Properties predicted by machine learning.

a crystalline Rh gate electrode on a-ZrO<sub>2</sub>, with 2 O/nm² at the interface was studied in ML-r2SCAN meta-GGA (remark: a learned potential made the glass), where its unrelaxed work of adhesion equals 1.77 J/m^2.
a WSi gate electrode on a-HfSiO<sub>4</sub> was studied in ML-r2SCAN meta-GGA (remark: a learned potential made the glass), where its unrelaxed work of adhesion equals 0.78 J/m^2.